{"formula": "cubic Be8Se7S", "sg": "F-43m, cubic", "case": "S antisite on the Be site", "xc": "ML-HSE", "remark": "further charges may be stable", "trap level E_t − E_v (0/+1) [eV]": 0.69}
{"formula": "Se38Ge33Te19Sb10 glass", "xc": "ML-r2SCAN+rVV10", "remark": "a learned potential made the glass", "mass per unit volume [g/cm3]": 5.01}